| formula | symmetry | functional | remark | result |
|---|---|---|---|---|
| melt-quenched amorphous Si$_{0.59}$Nb$_{0.32}$Zr$_{0.09}$O$_{1.71}$N$_{0.3}$ | - | ML-r2SCAN | a learned potential made the glass | static dielectric constant 9 |
| orthorhombic Ba$_{3}$As$_{2}$P$_{4}$Pd$_{3}$Au$_{6}$ | Imma | ML-r2SCAN | - | predicted band gap 0.0 eV |
| amorphous Ni46Nb36Zr18 oxide | - | ML-r2SCAN | a learned potential made the glass | static dielectric constant 20 |
| melt-quenched amorphous In$_{2}$O$_{3}$–Y$_{2}$O$_{3}$–GeO$_{2}$–SnO$_{2}$ (40.3 mol% In$_{2}$O$_{3}$, 14.7 mol% Y$_{2}$O$_{3}$, 27.9 mol% GeO$_{2}$, 17.1 mol% SnO$_{2}$) | - | ML-r2SCAN+rVV10 | a learned potential made the glass | density 6.1 g/cm³ |